# Neural-network predictions for possibly hypothetical materials

ML-r²SCAN+U and HSE06 run on Ba2HfSe4 (R3) finished: sum of infrared (IR) band intensities = 1862 km/mol
ML-PBEsol+U run on Sr3ZnIrO6 (R-3c) finished: sum of infrared (IR) band intensities = 6941 km/mol
ML-r²SCAN+U and HSE06 run on SrMo2O4 (Pmmn) finished: sum of infrared (IR) band intensities = 4093 km/mol
ML-DFT-r2SCAN run on NbVCo2Si2 (P-4m2) finished: sum of infrared (IR) band intensities = 6653 km/mol